B₂CuHfO₆ in R-3c, rhombohedral
functional: ML-r²SCAN
electronic dielectric permittivity εel (r2SCAN meta-GGA): 4.07

Cu₄HfO₄ in Pcca, orthorhombic
functional: ML-r²SCAN
electronic dielectric permittivity εel (r2SCAN meta-GGA): 6.18

As₈Ba₃Ca₄Mg₄Sr in Cmc2₁, orthorhombic
functional: ML-HSE
high-frequency dielectric constant: 7.86

AlF₉In₂ in P321, trigonal
functional: ML-HSE
high-frequency dielectric constant: 2.02

CsO₄Tc in Pnma, orthorhombic
functional: ML-HSE
high-frequency dielectric constant: 2.58

Rb2Pd(NO2)2Cl2 in Cmce
functional: ML-HSE
high-frequency dielectric constant: 2.83

F₆Ge₂O₃SmV in P-1, triclinic
functional: ML-HSE
high-frequency dielectric constant: 2.98

BiAl(LaO3)2 in R-3
functional: ML-r²SCAN
electronic dielectric permittivity εel (r2SCAN meta-GGA): 5.23

Cu₂O₄Y in I4₁/a, tetragonal
functional: ML-HSE
high-frequency dielectric constant: 5.84

AlAs₄CdGaSi in P222₁, orthorhombic
functional: ML-r²SCAN
electronic dielectric permittivity εel (r2SCAN meta-GGA): 10.6

Fe₅MnO₂₄P₆ in P1, triclinic
functional: ML-HSE
high-frequency dielectric constant: 3.47

Bi₂S₃ in P3₂21, trigonal
functional: ML-r²SCAN
electronic dielectric permittivity εel (r2SCAN meta-GGA): 10.8

CaMgO₆SiZn in Pnma, orthorhombic
functional: ML-HSE
high-frequency dielectric constant: 2.86

GeO₈P₂Pb in C2/c, monoclinic
functional: ML-r²SCAN and HSE06
high-frequency dielectric constant: 3.14

BeI₂ in P2₁3, cubic
functional: ML-PBE0
high-frequency dielectric constant: 3.36

B₆O₁₈Sr₇Ti in R-3, rhombohedral
functional: ML-r²SCAN
high-frequency dielectric constant: 3.11

Fe₁₅MnP₆₄ in C2, monoclinic
functional: ML-HSE
high-frequency dielectric constant: 14.8

Al₂SiTe in I-42d, tetragonal
functional: ML-r²SCAN
electronic dielectric permittivity εel (r2SCAN meta-GGA): 9.8

Bi₃LaO₆ in P6/m, hexagonal
functional: ML-r²SCAN
high-frequency dielectric constant: 4.97

MoO₈Ta₂ in Cm, monoclinic
functional: ML-HSE
high-frequency dielectric constant: 4.29

BaLa2ZnS5 in I4/mcm
functional: ML-r²SCAN
high-frequency dielectric constant: 6.35

Ce₄Fr₄K₃O₁₂Rb in P2/m, monoclinic
functional: ML-HSE06, on the structure from r²SCAN+U
high-frequency dielectric constant: 3.59

NbO₄P in Cmcm, orthorhombic
functional: ML-HSE06, on the structure from r²SCAN+U
ion-clamped dielectric constant from the HSE06 hybrid functional: 4.11

YMgAlGeO6 in Ibca
functional: ML-HSE
high-frequency dielectric constant: 3.29